## YAg on H-terminated diamond(110)
ML-r²SCAN results
interface energy: 0.0 J/m²